{"formula": "H22C20Br3N3O4", "sg": "Pm", "xc": "ML-r²SCAN+rVV10 shifted to the HSE06 gap", "energy at which direct absorption first reaches 10 per micrometre [eV]": 3.95}
{"formula": "CClGd2N3", "sg": "Cmmm, orthorhombic", "xc": "ML-r²SCAN shifted to the HSE06 gap", "energy at which direct absorption first reaches 10 per micrometre [eV]": 4.22}
{"formula": "KO24P6Ti4", "sg": "P-1, triclinic", "xc": "ML-r²SCAN shifted to the HSE06 gap", "energy at which direct absorption first reaches 10 per micrometre [eV]": 1.44}
{"formula": "Cl9Cs3Ga2", "sg": "P6_3/mmc, hexagonal", "xc": "ML-r²SCAN+rVV10 shifted to the HSE06 gap", "energy at which direct absorption first reaches 10 per micrometre [eV]": 5.93}
{"formula": "Ca3Mn2O15Pr2V2", "sg": "P-1, triclinic", "xc": "ML-r²SCAN+U shifted to the HSE06 gap", "energy at which direct absorption first reaches 10 per micrometre [eV]": 2.96}
{"formula": "AgAlZr2O6", "sg": "P-4m2", "xc": "ML-r²SCAN shifted to the HSE06 gap", "energy at which direct absorption first reaches 10 per micrometre [eV]": 5.41}
{"formula": "LaNSb2Sr3", "sg": "Immm, orthorhombic", "xc": "ML-r²SCAN+rVV10 shifted to the HSE06 gap", "energy at which direct absorption first reaches 10 per micrometre [eV]": 2.06}
{"formula": "K7O30S7Ta3", "sg": "C2/c, monoclinic", "xc": "ML-r²SCAN shifted to the HSE06 gap", "energy at which direct absorption first reaches 10 per micrometre [eV]": 3.88}
{"formula": "CaCdISb", "sg": "Pmn2_1, orthorhombic", "xc": "ML-r²SCAN+rVV10 shifted to the HSE06 gap", "energy at which direct absorption first reaches 10 per micrometre [eV]": 2.60}
{"formula": "Bi4GdH3I6O6", "sg": "P2_12_12_1, orthorhombic", "xc": "ML-r²SCAN+rVV10 shifted to the HSE06 gap", "energy at which direct absorption first reaches 10 per micrometre [eV]": 3.41}
{"formula": "At6Be2Cd", "sg": "P-31m, trigonal", "xc": "ML-r²SCAN+U+rVV10 shifted to the HSE06 gap", "energy at which direct absorption first reaches 10 per micrometre [eV]": 3.24}
{"formula": "Ba2Ca6Ge5O18", "sg": "P-1, triclinic", "xc": "ML-r²SCAN shifted to the HSE06 gap", "energy at which direct absorption first reaches 10 per micrometre [eV]": 6.48}